Estimated by a model fitted to DFT

Task: estimate the surrogate HSE06 result for the 1NN complex of a single C interstitial with B on the Si sublattice in beta-Si3N4 (space group P63/m).
Answer: pair binding energy at total charge 0 2.35 eV

Q: What does ML-predicted HSE06 give for a complex of Au substituting for C and B on the C site in 3C-SiC?
A: The binding energy of the pair in charge state -2 is 0.19 eV.

Q: What does ML-estimated HSE06 give for Ag on Cd's site next to P on Cd's site in zinc-blende CdTe?
A: The charge-neutral pair binding energy is 1.58 eV.

Q: What does ML-estimated HSE06 give for the nearest-neighbour pair of a single Na atom replacing Ga and Y occupying one Ga site in wurtzite GaN?
A: The binding energy for Na_Ga(+1) + Y_Ga(0) → Na_Ga–Y_Ga(+1) is 0.14 eV.

Q: What does estimated HSE06 give for the nearest-neighbour pair of a single Sr atom replacing Zr and the C_Zr substitutional defect in monoclinic ZrO2 (space group P21/c) (remark: shallow levels aren't counted)?
A: The position of the +1/0 level above the VBM is 0.65 eV.

Task: estimate the ML-predicted r2SCAN result for diffusing Pd interstitials with charge +3 in GeO2 (α-quartz).
Answer: migration barrier 0.76 eV

Task: estimate the ML-HSE06 result for the Al_Sn-Re_Sn pair in rutile SnO2 (space group P42/mnm) (remark: shallow levels aren't counted).
Answer: position of the +2/+1 level above the VBM 2.1 eV

Q: What does ML-HSE06 give for the nearest-neighbour pair of one Si atom in place of a host In atom and one Sb atom in place of a host Ga atom in In0.5Ga0.5As, with In and Ga in alternate (001) planes (the real alloy is mostly random) (remark: shallow levels aren't counted)?
A: The thermodynamic charge transition level (+3/+1) from the valence band is 0.54 eV.

Q: What does ML-HSE06 give for a complex of a missing Hf atom and an O atom at an interstitial site in monoclinic HfO2?
A: The neutral-state association energy is 1.94 eV.

Q: What does ML-predicted HSE06 give for a complex of N in place of one O atom and an extra, interstitial Fe atom in romarchite (SnO)?
A: The binding energy (positive if they attract) (N_O(-1) + Fe_i(+2) → N_O–Fe_i(+1)) is 0.94 eV.

Q: What does estimated r2SCAN give for Nb interstitial in charge state +2 in Al2O3 (space group C2/m) (θ-phase)?
A: The hopping barrier for long-range diffusion is 1.23 eV.

Task: estimate the estimated HSE06 result for oxygen at a silicon site beside substitutional carbon on the silicon sublattice in silicon (remark: shallow levels aren't counted).
Answer: ε(-1/-2) − E_V 1.09 eV

Q: What does ML-predicted HSE06 give for Ta hopping via vacancies in BAs (space group F-43m) (zinc-blende, on B's site, paired with a vacancy of B, charge +1)?
A: The diffusion barrier is 4.12 eV.

Task: estimate the ML-estimated HSE06 result for a complex of the Cr_i defect and the Cl_O substitutional defect at nearest-neighbour separation in monoclinic Ga2O3 (remark: shallow levels aren't counted).
Answer: thermodynamic charge transition level (+4/+3) from the valence band 1.04 eV

Task: estimate the estimated HSE06 result for Te in place of one As atom next to a Li atom at an interstitial site in zinc-blende GaAs.
Answer: binding energy, neutral complex from neutral partners -0.34 eV

Q: What does ML-estimated HSE06 give for S occupying one O site adjacent to the V_N defect in Si2N2O (space group Cmc21) (remark: shallow levels aren't counted)?
A: The -1/-2 level below the conduction band minimum is 0.5 eV.

Task: estimate the estimated HSE06 result for a single W atom replacing Sc and the Sr_Sc substitutional defect side by side in cubic Sc2O3.
Answer: binding energy (positive if they attract) (Sr_Sc(-1) + W_Sc(0) → Sr_Sc–W_Sc(-1)) 0.17 eV

Q: What does ML-estimated HSE06 give for interstitially diffusing Ru [+2] in BN (hexagonal)?
A: The hopping barrier for long-range diffusion is 0.69 eV.

Q: What does surrogate HSE06 give for the complex formed by Cl replacing O and a vanadium interstitial in anatase titania?
A: The Eb (energy cost of separating the pair) for (Cl_O-vanadium_i) (q = +2) formed from Cl_O (q = +1) + vanadium_i (q = +1) is -0.08 eV.

Q: What does ML-HSE06 give for the 1NN complex of Na at an interstitial site with one O atom in an interstitial position in crystalline InGaZnO4, with Ga and Zn ordered in rows (remark: shallow levels aren't counted)?
A: The transition level above valence band (+1/-1) is 2.23 eV.

Q: What does ML-estimated HSE06 give for interstitially diffusing Pd in charge state +1 in GaP (space group F-43m) (zinc-blende)?
A: The diffusion barrier is 0.42 eV.

Q: What does surrogate HSE06 give for Lu on the Zr sublattice and an interstitial H atom on neighbouring sites in ZrSiO4 (space group I41/amd) (remark: shallow levels aren't counted)?
A: The thermodynamic +1/0 level above the valence band is 0.02 eV.

Q: What does surrogate HSE06 give for the Be_C-Ni_C pair in C (space group Fd-3m)?
A: The binding energy of the +1 complex is 5.92 eV.

Q: What does ML-estimated HSE06 give for a nearest-neighbor pair of Hf on the W site and Al substituting for W in 2H-WSe2?
A: The binding energy of the complex formed via Al_W(-2) + Hf_W(-2) → Al_W–Hf_W(-4) is -1.39 eV.

Task: estimate the surrogate HSE06 result for the nearest-neighbour pair of the Fe_Si substitutional defect and one Sb atom in place of a host Hf atom in hafnon, HfSiO4 (remark: shallow levels aren't counted).
Answer: +3/+2 level relative to the VBM 0.05 eV

Task: estimate the ML-estimated HSE06 result for the V_O-Li_i pair in α-quartz SiO2.
Answer: binding energy (positive if they attract) (between neutral defects) 1.42 eV

Q: What does surrogate HSE06 give for an extra Cr atom between lattice sites directly beside the Nb-on-Ti substitution in antiferrodistortive SrTiO3 (remark: shallow levels aren't counted)?
A: The E(+4/+3) − E_VBM is 1.47 eV.

Q: What does ML-HSE06 give for Si occupying one La site directly beside a single Al atom replacing La in hexagonal La2O3?
A: The fixed-charge binding energy (q = +2) is 0.28 eV.

Q: What does ML-r2SCAN give for the interstitial O atom in charge state +2 in AlN (space group P63mc) (wurtzite)?
A: The kinetic barrier to long-range diffusion is 2.21 eV.

Q: What does ML-estimated r2SCAN give for vacancy-assisted Cl on Ta sites (with V_Ta) in bcc Ta?
A: The energy barrier for diffusion (excluding formation) is 1.14 eV.

Q: What does surrogate r2SCAN give for migration of interstitial Ta in AlAs (space group F-43m) (zinc-blende, charge 0)?
A: The migration barrier is 1.9 eV.

Q: What does ML-HSE06 give for the Fe_Al substitutional defect paired with Na substituting for Al at nearest-neighbour distance in rhombohedral LaAlO3 (remark: shallow levels aren't counted)?
A: The ε(-2/-3) − E_V is 3.9 eV.